Learned estimates of DFT results (not simulated directly).

ML-r²SCAN gives Pb₃ZnPt₅ (P6₃/mcm, No. 193) an incompressibility of 133 GPa.
ML-r²SCAN predicts that Ni₂Se (P4/nmm, No. 129) has an incompressibility of 70 GPa.